# Neural-network predictions for known or invented materials (not first-principles results)

Ir2VLuSbAs (space group P-4m2, no. 115)
functional: ML-HSE06
predicted energy gap: 0.9 eV

amorphous Si70Ir30 oxynitride with 39% N
functional: ML-r2SCAN with HSE06's shift
remark: a learned potential made the glass; this method failed a lab check
predicted optical gap E_opt from Tauc extrapolation: 3.7 eV

lanthanum metal (space group P63/mmc, no. 194), dilute Ca impurity
functional: ML-r2SCAN
heat of solution with respect to the pure elemental solute: 0.2 eV

KAg2PSe4 (space group I222)
functional: ML-HSE06
predicted energy gap: 1.0 eV